None of the values below was calculated or measured; each is a machine-learned estimate of what the named method would yield. Some random noise has been added.

This section concerns substitutional Na on the Ga site in the first coordination shell of the Pd-on-Ga substitution in wurtzite GaN (remark: all defects neutral), whose defect-defect binding energy in ML-estimated HSE06 is 0.71 eV.
For the binding energy (separated minus paired, all defects neutral) of the 1NN complex of interstitial Na with an interstitial Pt atom in ZnO, ML-estimated HSE06 yields about 2.09 eV.
Turning to the 1NN complex of P at a site normally held by C with one As atom in place of a host C atom in SiC (P63mc), the ML-estimated HSE06 complex binding energy (sum of the two neutral formation energies minus that of the neutral pair) amounts to 0.9 eV.
Based on ML-estimated HSE06, the neutral complex binding energy for a pair of adjacent defects in crystalline InGaZnO4, with Ga and Zn ordered in rows comprising Ag at a site normally held by In and Hf at a site normally held by In is estimated at 1.9 eV.
Q: What is the ML-estimated HSE06 neutral-pair binding energy (positive when the pair is more stable than its separate neutral parts) for the nearest-neighbour pair of F occupying one O site and a single Nb atom replacing Zn in wurtzite ZnO? A: -0.7 eV.
The binding energy (neutral pair relative to its separate neutral parts, positive if bound) obtained with ML-estimated HSE06 for the first-neighbour pair formed by As occupying one Ga site and the Sb-on-N substitution in GaN (P63mc) is 0.7 eV.
In this work, the binding energy (energy released when two neutral defects form a neutral pair) for the product of the Ru interstitial falling into a vacant O site in quartz-type GeO2 at the ML-estimated HSE06 level is about 2.81 eV.
